- Si0.78125Ge0.125Sn0.09375/MgS (substrate: Si0.5Ge0.5(110)): ML-HSE06 with spin–orbit coupling (remark: this method failed a lab check) hole barrier from the first layer into the second 2.47 eV
- Li2O(110) (antifluorite structure) with an Ag(001) overlayer: ML-r2SCAN+rVV10 with HSE06 band edges electron barrier 3.79 eV